# Surrogate-model predictions

With ML-r²SCAN, we obtain for the (111) surface of Sc4BeAgBSe2 (Cmcm) a surface energy of 0.98 J m-2.
With ML-DD-RSH-CAM, we obtain for a Cl substitutional on Se in Hf₂N₂Se (P6₃/mmc) (remark: further charges may be stable) an E(0/+) - E_VBM of 1.48 eV.
Calculations on LiMn(WO₄)(OH) (P2₁/c) with ML-r²SCAN+U (remark: without LO-TO splitting) yield a highest-frequency Γ mode without LO–TO splitting of 3280 cm-1.
With ML-r²SCAN with HSE06 band edges, we obtain for interstitial Li in LiBa4W2N7 (P2/c) (in the growth that favours it most) (remark: further charges may be stable) a midgap formation energy of 0.00 eV.
Calculations on Yb₂DyMg₃Zn₆Au₁₂ (P4/mmm) with ML-r²SCAN (remark: 4f levels left out) yield an estimated bandgap of 0.00 eV.
With an ML model of the study of a defect (r²SCAN, against HSE06's band edges), we obtain for N at an interstitial site in Rb₂Y₂SeS₃ (P3m1) (remark: further charges may be stable) a ΔEf of the defect at midgap under optimal growth conditions for its formation of 3.04 eV.
Calculations on a Ga substitutional on Si in Cu₂ZnSiTe₂Se₂ (C2) with an ML model of the study of a defect (r²SCAN, against HSE06's band edges) (remark: further charges may be stable) yield a ΔEf of the defect at midgap under optimal growth conditions for its formation of -0.02 eV.
With ML-r²SCAN, we obtain for Mo3Zn on amorphous ZrO2 with 7 O/nm² between them (remark: a learned potential made the glass) an ideal work of separation with unrelaxed surfaces of 2.76 J m-2.
With ML-r²SCAN, we obtain for NaCu2Se2S2 (P3m1) a bulk modulus K of 41.2 GPa.
With ML-r²SCAN+rVV10, we obtain for the (022̄1) facet of Bi₁₆Se₃ (R3̄m) a surface energy of 0.49 J m-2.
Calculations on the amorphous La₀.₉B₀.₁O₁.₅/Si heterojunction with ML-r²SCAN with hybrid band edges (remark: a learned potential made the glass; this method failed a lab check) yield an electron barrier height of 1.95 eV.
With ML-r²SCAN+U, we obtain for the (100) facet of Rb₂NaVCl₆ (C2/m) (from the bulk band edges) an E_vac − E_VBM of 5.98 eV.